Approximate values from a learned model for known or invented materials (not calculations).

According to ML-r²SCAN+rVV10 shifted to the HSE06 gap, Rb3AgSe2 (R-3c) has a n_o(589 nm) of 1.9.
At the ML-r²SCAN+rVV10 shifted to the HSE06 gap level, Cs2TeCl6 (R-3) shows a n_o(589 nm) of 2.1.